Estimated by a model fitted to DFT

[surrogate r2SCAN+rVV10] P63/mmc PtSn(10-11) on Pm-3m Ti3AlC(100): work of separation = 3.8 J/m²
[surrogate r2SCAN+rVV10] hexagonal WC(101̄0) on top of monoclinic TiO(201̄): work of separation = 4.9 J/m²
[surrogate r2SCAN+rVV10] orthorhombic K₂PtS₂(001) on top of pyrochlore Ca₂Nb₂O₇(110): work of separation = 0.6 J/m²
[surrogate r2SCAN+rVV10] hexagonal NbB₂(101̄1) on top of hexagonal Ti(0001): work of separation = 4.4 J/m²
[surrogate r2SCAN+rVV10] fcc Co(110) on top of tetragonal Ti₃Ge(110): work of separation = 4.2 J/m²
[surrogate r2SCAN+rVV10] I41/amd TbPO4(100) on Fm-3m HfO2(111): work of separation = 1.5 J/m²
[surrogate r2SCAN+rVV10] rhombohedral RbTbSe₂(101̄1) on top of trirutile Bi₂MgO₆(110): work of separation = 1 J/m²
[surrogate r2SCAN+rVV10] C2/m NbSb2(20-1) on C2/m Pt3Si(11-1): work of separation = 2.2 J/m²